Neural-network predictions.

- two-layer CoNiSe4 slab: ML-r²SCAN+rVV10 (remark: this method failed a lab check) work of separation 0.686 J/m²
- tetragonal K2HgO2(001) covered by monoclinic Ag2ZnSiO4(010), lattice match 2: ML-r²SCAN+rVV10 with HSE06 band edges valence offset (film less substrate) -0.38 eV
- SnAuPtPd in P4/mmm: ML-HSE06 estimated band gap 0.00 eV
- RuNi2Fe in I4/mmm: ML-r²SCAN plasma frequency 4.81 eV
- UCa2Li3Se6 in C2/m: ML-HSE06+D3 static dielectric constant 17.7
- Y2In2Ge3 in C2/m: ML-r²SCAN plasma frequency 3.16 eV
- sodium oxide (111)–nickel(001) interface: ML-r²SCAN+rVV10 with HSE06 band edges electron barrier 2.51 eV
- Ra3BSbN2 in Pm-3m, neutral point defect v_{N}, nitrogen chemical potential at its upper limit: ML-r²SCAN+rVV10 formation energy 3.22 eV
- Rb4Te5 in I4/m: ML-r²SCAN, quasi-harmonic to first order mean linear thermal expansion at 300 K by r2SCAN 30.4 10⁻⁶/K
- SnAl4O8 (001) surface in C2/m, from the bulk band edges: ML-HSE06 ionization potential 9.05 eV
- tetragonal chromium dioxide (110)/wurtz-stannite Cu2HgSiS4(110) Schottky contact: ML-r²SCAN+rVV10 with HSE06 band edges (remark: this method failed a lab check) electron barrier 1.20 eV
- Au2Pt13Ni4Ga5 (100) surface in Pmc21: ML-r²SCAN surface energy 1.53 J/m²